LiGe₂Br₅ in No. 12 by ML-r2SCAN => high-frequency dielectric constant ε∞ (r2SCAN) 5.1
ZnCsP₅O₁₄ in No. 87 by ML-HSE06 => ε∞ 2.4
Ti₂ZrO₆ in No. 62 by ML-HSE06 => ε∞ 5.3
LuGdAg₂O₄ in No. 14 by ML-r²SCAN+U and PBEsol+U => ε∞ 5.1
Al5Si4C4As5 in P3m1 by ML-r2SCAN => high-frequency dielectric constant ε∞ (r2SCAN) 9
Na2In2P2S11 in P1 by ML-r²SCAN and r²SCAN+rVV10 => ε∞ 4.7
SnNa₃OF₅ in No. 4 by ML-r2SCAN => high-frequency dielectric constant ε∞ (r2SCAN) 2.1
In₁₀Zn₃Mg₂Se₂₀ in No. 160 by ML-r²SCAN and r²SCAN+rVV10 => ε∞ 7.9
VSr₃O₅ in No. 122 by ML-r²SCAN+U and PBEsol+U => ε∞ 4.0
Mg₃HfSiO₇ in No. 6 by ML-r2SCAN => ε∞ 3.2
SrZrSi3O9 in P-6c2 by ML-r2SCAN => ε∞ 2.8
PdK₂Cs₂Te₂Cl₂ in No. 2 by ML-r2SCAN => high-frequency dielectric constant ε∞ (r2SCAN) 4.8
Rb₂KF₁₅ in No. 156 by ML-HSE06 => ε∞ 2.3
GeSi₂O₂ in No. 4 by ML-PBEsol+U => ε∞ 6.2
B₁₀Si₂O₁₉ in No. 36 by ML-HSE06 => ε∞ 2.6
ScSbTe3 in Pnma by ML-r²SCAN and r²SCAN+rVV10 => ε∞ 13